Approximate values from a learned model for materials that may not exist:

Within ML-r²SCAN+U and HSE06, Cr1 Cs3 F7 in Pbam, no. 55 is found to have a high-frequency dielectric constant ε_∞ of 2.27.
Within ML-DFT (r2SCAN), Mo1 Nd6 O12 in R-3, no. 148 is found to have a high-frequency dielectric constant ε_∞ of 4.60.
Within ML-DFT (r2SCAN), H4 Ni1 Sr2 in Pnma, no. 62 is found to have a high-frequency dielectric constant ε_∞ of 6.16.
In18GeAs11P7 in P1 was studied in ML-hybrid DFT (HSE06), where its high-frequency dielectric constant ε_∞ equals 11.1.